Surrogate-model predictions

Q: What does surrogate DFT-HSE06 give for a Ga substitutional on Al adjacent to interstitial Co (Ga_Al–Coᵢ) in α-aluminum oxide?
A: The pair binding energy for Ga_Al (q = -2) + Coᵢ (q = -1) ⇌ (Ga_Al–Coᵢ) (q = -3) (positive if bound) is 0.37 eV.